Surrogate-model predictions

- Pd(111)/TaO$_{2}$(110) junction: surrogate r2SCAN+rVV10 work per unit area to separate the interface into two free surfaces 2.1 J m-2
- ZrTe(10$\bar{1}$1)/Ta$_{2}$AlC(0001) junction: surrogate r2SCAN+rVV10 work per unit area to separate the interface into two free surfaces 3.5 J m-2
- Zn(0001) on top of aluminium diboride-structured YB$_{2}$(10$\bar{1}$1): surrogate r2SCAN+rVV10 (remark: this method has passed no lab check, and failed one on pairs that react) reversible work per unit area to separate the interface into two free surfaces 2.1 J m-2
- Cu(100)/PbS(110) junction: surrogate r2SCAN+rVV10 (remark: this method failed a lab check: work of separation) work per unit area to separate the interface into two free surfaces 1.4 J m-2
- ZrSiSe(001)/HfN(100) junction: surrogate r2SCAN+rVV10 work per unit area to separate the interface into two free surfaces 1.4 J m-2
- LaZn$_{5}$(10$\bar{1}$0)/AlInP$_{2}$(112) [zincblende (110)] junction: surrogate r2SCAN+rVV10 (remark: this method failed a lab check: work of separation) work per unit area to separate the interface into two free surfaces 2.1 J m-2
- ScB$_{12}$(111)/Fe$_{4}$N(111) junction: surrogate r2SCAN+rVV10 work per unit area to separate the interface into two free surfaces 6.2 J m-2
- Ta$_{3}$S$_{2}$(010)/ThTe(110) junction: surrogate r2SCAN+rVV10 work per unit area to separate the interface into two free surfaces 1.3 J m-2